To the reader: each result here is what a machine-learned model estimates the named functional would give, not a calculation or measurement. Some random noise has been added.

In the case of the Mn_i defect at the interface of amorphous Al0.6Hf0.4O1.7 on SiGe(001) (remark: an idealized interface; a learned potential made the glass), the segregation energy (energy change on moving the dopant from inside the semiconductor to its most stable interface site) from ML-r2SCAN is -0.3 eV.
In the ML-r2SCAN description of Mg2La on Si(111) with Ge at a site normally held by Si at the interface (remark: an idealized interface), the best-site segregation energy is -0.61 eV.
For one Zr atom in an interstitial position at the interface between CaSi (CrB type) and Si(110) (remark: an idealized interface), the interface segregation energy (referenced to the dopant inside the semiconductor, negative if the best interface site attracts it) at the ML-r2SCAN level of theory is -0.55 eV.
Based on ML-r2SCAN, the energy of segregation (dopant at the optimal interface site minus dopant in the semiconductor) for the YSi (CrB type)/Ge(001) heterointerface hosting one Si atom in place of a host Ge atom (remark: an idealized interface) is estimated at -0.4 eV.
The bulk-to-interface transfer energy (dopant energy at the best interface site minus that in the semiconductor) for the As-on-Si substitution sitting between the Pt (fcc) film and the SiGe(110) surface (remark: an idealized interface), according to ML-r2SCAN, is -0.6 eV.
For reference, the ML-r2SCAN interface segregation energy (referenced to the dopant inside the semiconductor, negative if the best interface site attracts it) for the Nb/SiGe(001) interface with interstitial F (remark: an idealized interface) is about -1.0 eV.
We report the ML-r2SCAN segregation energy (energy change on moving the dopant from inside the semiconductor to its most stable interface site) for the Mo interstitial at the interface of Mg (hcp) on Si(001) (remark: an idealized interface) as -1.4 eV.
